Estimates from a network trained on simulations for possibly hypothetical materials (not first-principles results):

[ML-r2SCAN on a learned potential's paths] manganese tetraboride in Pnnm, orthorhombic, v_B migration, path: the easiest: diffusion energy barrier = 1.1 eV
[ML-r2SCAN meta-GGA] Pt1 Sr1(111) surface in Fm-3m, cubic: surface energy per unit area = 0.7 J/m^2
[ML-r2SCAN+rVV10] WB (110) (α-MoB type) with a TiN (001) overlayer (remark: this method failed a lab check): interfacial cleavage energy = 2.1 J/m^2
[ML-r2SCAN with HSE06 band edges] calcium carbonate in Pnma, orthorhombic, Cl_O center (remark: further charges may be stable): transition level ε(-/0) measured from the VBM = 3.9 eV
[ML-r2SCAN with HSE06 band edges] Al1 Ga3 O6 in P-1, triclinic, Ce_Ga center, in the growth regime where the defect forms most readily (remark: further charges may be stable): energy of defect formation with the Fermi level at the gap centre = 1.4 eV
[ML-r2SCAN meta-GGA] Hf2Ga on AlGaN2(0001): specific interfacial energy = -1.2 J/m^2
[ML-r2SCAN+rVV10] Al1 Ca2 La1 Te5 in Cmc2₁, orthorhombic: estimated band gap = 1.3 eV
[ML-r2SCAN meta-GGA] In1 Pt3 Si6 in P2₁/m, monoclinic: shear modulus G = 50 GPa
[ML-r2SCAN meta-GGA] CrB/AlSb (110) Schottky contact: specific interfacial energy = 1.8 J/m^2
[ML-r2SCAN meta-GGA] Al4 As1 P2 Sb1 in Pmn2₁, orthorhombic: estimated band gap = 1.5 eV
[ML-r2SCAN meta-GGA] Ga2 Ni1 Pd3 Sr1 in P6₃/mmc, hexagonal: formation energy from the elements = -0.6 eV per atom
[ML-r2SCAN, quasi-harmonic to first order] Hf6 Ti3 U2 Zn4 in P6mm, hexagonal: mean linear thermal expansion coefficient at room temperature from r2SCAN = 9 ×10⁻⁶ K⁻¹
[ML-HSE06 hybrid DFT] Mg2ZnO3 in Cmcm: high-frequency dielectric constant = 3.2
[ML-r2SCAN meta-GGA] C11 Ni2 Sn2 Ti14(11-1) surface in P2/c, monoclinic: surface energy per unit area = 1.8 J/m^2
[ML-r2SCAN meta-GGA] Co1 La1 N2 Rh1 Ti1 in P1, triclinic: shear modulus G = 69 GPa
[ML-r2SCAN meta-GGA] Ru(Rh) alloy at 550 K: GB segregation free energy = -0.2 eV
[ML-r2SCAN with HSE06's shift] amorphous Al25As18Se57 (remark: a learned potential made the glass; this method failed a lab check): estimated Tauc band gap = 2.0 eV
[ML-r2SCAN meta-GGA] Ag3 Bi2 Cs2 in R-3m, rhombohedral: estimated band gap = 0.0 eV
[an ML model of a dielectric-dependent hybrid+SOC] AgTaO₃/KTaO₃ interface, strained to KTaO₃ (001) (remark: this method failed a lab check): ΔEv (AgTaO₃ relative to KTaO₃) = 0.6 eV
[ML-HSE06 hybrid DFT] lithium hexatitanate in C2/m, monoclinic, Hᵢ center (remark: further charges may be stable): transition level ε(0/+) measured from the VBM = 3.9 eV
[ML-r2SCAN meta-GGA] amorphous (SnO₂)₀.₆₆₃(HfO₂)₀.₁₉₄(Al₂O₃)₀.₀₈₆(In₂O₃)₀.₀₅₇ (remark: a learned potential made the glass): static dielectric constant ε0 = 15
[ML-r2SCAN+rVV10] Fm-3m ScSe(100) on P61 In2Se3(10-10) (remark: this method failed a lab check): work of separation (WoS) = 0.9 J/m^2
[ML-r2SCAN with hybrid band edges] SrₓBe₁₋ₓO (x = 0.7)/GaN (remark: a learned potential made the glass; this method failed a lab check): electron tunneling barrier = 1.4 eV
[ML-r2SCAN meta-GGA] Cu1 Ir4 O20 Si4 Sr3 in I-4m2, tetragonal: formation energy from the elements = -2.1 eV per atom